Estimates, from a fitted model

For each compound: ML-estimated fundamental band gap [electron volts]; ML-estimated Debye temperature Θ_D [K]
K3Nd2Ag3S7, 2.4, 235
K3ErZnSe4, 2.7, 193
Lu0.43Y0.57VO4, 3.7, 435
Nb2S5, 0.9, 293
Ba6Fe5Si6Cl2O23, 2.8, 396
orthorhombic InP3N3Cl9 [Pmn21], 3.9, 178
Al3TbV2O11, 3.3, 552
Ce2SeO2, 2.3, 313
NiBr2Te10, 0.67, 155
Ga0.9Fe0.1Br3, 3.2, 128
Tb2HgSe4, 1.3, 177
Tl4Pd0.7Pt0.3Br6, 1.5, 107
BiAg3S4, 1.0, 157
CuBi(AsS3)2, 1.2, 224
monoclinic Co(SnP)3 [P21], 0.50, 350
GaS0.8Se0.2, 2.5, 242